Machine-learning estimates, not calculations

Compound; Functional; Remark; Result
hexagonal Nb3Se4(10-10) on anti-K2NiF4-type Ca4Bi2O(001); ML-predicted r²SCAN+rVV10; this method failed a lab check: work of separation; work per unit area to separate the interface into two free surfaces 0.96 J/m2
Pm-3m Cu3Au(111) on P63mc BeO(10-10); ML-predicted r²SCAN+rVV10; this method failed a lab check: work of separation; work per unit area to separate the interface into two free surfaces 1.12 J/m2
cubic Laves phase YRh2(110) on hexagonal Ta3AlC2(0001); ML-predicted r²SCAN+rVV10; -; work per unit area to separate the interface into two free surfaces 4.76 J/m2
Pb(001)/B-terminated TiB2(0001) interface; ML-predicted r²SCAN+rVV10; this method has passed no lab check, and failed one on pairs that react; reversible work per unit area to separate the interface into two free surfaces 2.04 J/m2
Pm-3m LaPb3(100) on I4/m Ti5Se4(110); ML-predicted r²SCAN+rVV10; -; work per unit area to separate the interface into two free surfaces 1.04 J/m2
C2/m TaSb2(20-1) on Fm-3m ScS(100); ML-predicted r²SCAN+rVV10; -; work per unit area to separate the interface into two free surfaces 1.29 J/m2
D03-ordered Fe3Al(110) on α-Ta(110); ML-predicted r²SCAN+rVV10; -; work per unit area to separate the interface into two free surfaces 4.68 J/m2
tetragonal MnPd(101) on orthorhombic Ag3Sn(100); ML-predicted r²SCAN+rVV10; -; work per unit area to separate the interface into two free surfaces 2.35 J/m2